Machine-learning estimates, not calculations

When tetragonal LaCuOS (102) covered by cubic HoS (100) is calculated with ML-estimated r2SCAN+rVV10 (remark: this method failed a lab check: work of separation), the work of separation per unit area is 1.49 J m⁻².
When cubic BN (111)B covered by rhombohedral ZnTiO₃ (0001) is calculated with ML-estimated r2SCAN+rVV10, the work of separation per unit area is 2.68 J m⁻².
We ran ML-estimated r2SCAN+rVV10 on trigonal PtTe₂ (0001) covered by cubic Mo (110) and found that its work of separation per unit area is 2.2 J m⁻².
We ran ML-estimated r2SCAN+rVV10 on Im-3m V(110) on I4/mmm SrO2(001) (remark: this method failed a lab check: work of separation) and found that its work of separation per unit area is 6.89 J m⁻².
When orthorhombic P₂O₅ (100) covered by tetragonal TaAs (001) is calculated with ML-estimated r2SCAN+rVV10 (remark: this method failed a lab check: work of separation), the work of separation per unit area is 0.7 J m⁻².
When Fm-3m GeTe(100) on Fm-3m LaP(100) is calculated with ML-estimated r2SCAN+rVV10, the work of separation per unit area is 1.25 J m⁻².
We ran ML-estimated r2SCAN+rVV10 on hexagonal TiSe (101̄0) covered by tetragonal Nb₄N₅ (001) and found that its work of separation per unit area is 0.9 J m⁻².
We ran ML-estimated r2SCAN+rVV10 on C2 Ni5Ge3(100) on Cmcm VB(010) and found that its work of separation per unit area is 4.7 J m⁻².
When I4/mmm Ba2ZnN2(001) on P21/c TlAsS2(001) is calculated with ML-estimated r2SCAN+rVV10, the work of separation per unit area is 0.7 J m⁻².
We ran ML-estimated r2SCAN+rVV10 on hexagonal MoSe₂ (0001) covered by orthorhombic MgB₇ (001) and found that its work of separation per unit area is 0.48 J m⁻².
We ran ML-estimated r2SCAN+rVV10 on cubic KMgF₃ (100) covered by orthorhombic RuGa₂ (001) and found that its work of separation per unit area is 0.57 J m⁻².
When cubic TaIr₃ (111) covered by cubic YIr₂ (111) is calculated with ML-estimated r2SCAN+rVV10, the work of separation per unit area is 4.42 J m⁻².
When a film of Sc (0001) on Si-terminated RuSi (111) (caesium chloride type) is calculated with ML-estimated r2SCAN+rVV10 (remark: this method has passed no lab check, and failed one on pairs that react), the interface separation energy is 3.86 J m⁻².
When cubic Sc₄C₃ (110) covered by monoclinic ScTaO₄ (110) is calculated with ML-estimated r2SCAN+rVV10, the work of separation per unit area is 2.44 J m⁻².
We ran ML-estimated r2SCAN+rVV10 on Fm-3m GeTe(111) on R-3m Bi2GeTe4(0001) and found that its work of separation per unit area is 0.44 J m⁻².
We ran ML-estimated r2SCAN+rVV10 on SiO₂ (100) (I4̄2d) covered by tetragonal TaP (103) (remark: this method failed a lab check: work of separation) and found that its work of separation per unit area is 1.73 J m⁻².
When Pnma Sr3SiO(010) on Immm LiC(011) is calculated with ML-estimated r2SCAN+rVV10, the work of separation per unit area is 0.82 J m⁻².
When hexagonal GaS (0001) covered by hexagonal V₂GaC (0001) is calculated with ML-estimated r2SCAN+rVV10 (remark: this method failed a lab check: work of separation), the work of separation per unit area is 1.5 J m⁻².
We ran ML-estimated r2SCAN+rVV10 on orthorhombic Ru₂Si (010) covered by tetragonal TiGa₃ (001) and found that its work of separation per unit area is 4.18 J m⁻².
When P4/nmm BaZrN2(001) on P4/nmm SmSF(001) is calculated with ML-estimated r2SCAN+rVV10, the work of separation per unit area is 0.65 J m⁻².
When trigonal BaMg₂Bi₂ (0001) covered by hexagonal KSnAs (101̄0) is calculated with ML-estimated r2SCAN+rVV10, the work of separation per unit area is 0.63 J m⁻².
We ran ML-estimated r2SCAN+rVV10 on cubic Cu (111) covered by cubic YPt₃ (111) and found that its work of separation per unit area is 3.24 J m⁻².
We ran ML-estimated r2SCAN+rVV10 on cubic MgCu₂ (100) covered by tetragonal Ta₅Si₃ (110) and found that its work of separation per unit area is 3.65 J m⁻².
We ran ML-estimated r2SCAN+rVV10 on cubic Ag (110) covered by cubic TaC (100) and found that its work of separation per unit area is 1.62 J m⁻².
When orthorhombic Ba₂ZnBi₂ (011) covered by orthorhombic ZrSi₂ (021) is calculated with ML-estimated r2SCAN+rVV10 (remark: this method failed a lab check: work of separation), the work of separation per unit area is 1.28 J m⁻².
When P4/mmm FePt(100) on Fm-3m Rb2Se(110) is calculated with ML-estimated r2SCAN+rVV10 (remark: this method failed a lab check: work of separation), the work of separation per unit area is 0.99 J m⁻².
We ran ML-estimated r2SCAN+rVV10 on cubic SrTiO₃ (110) covered by tetragonal RuO₂ (100) (remark: this method failed a lab check: work of separation) and found that its work of separation per unit area is 1.87 J m⁻².
We ran ML-estimated r2SCAN+rVV10 on tetragonal NbRu (110) covered by cubic YMg (100) and found that its work of separation per unit area is 3.05 J m⁻².
When F-43m BAs(110) on Fd-3m Co3O4(110) is calculated with ML-estimated r2SCAN+rVV10, the work of separation per unit area is 2.01 J m⁻².
We ran ML-estimated r2SCAN+rVV10 on Mg(0001) on Mg-ended KMgF3(001) (cubic perovskite structure) (remark: this method failed a lab check: a work of adhesion's change between two substrates) and found that its interface separation energy is 0.35 J m⁻².
When orthorhombic SrY₂O₄ (100) covered by cubic Co₂FeGa (111) is calculated with ML-estimated r2SCAN+rVV10 (remark: this method failed a lab check: work of separation), the work of separation per unit area is 1.33 J m⁻².
We ran ML-estimated r2SCAN+rVV10 on hexagonal Ba₄Ta₂O₉ (0001) covered by orthorhombic FeAs₂ (001) and found that its work of separation per unit area is 0.54 J m⁻².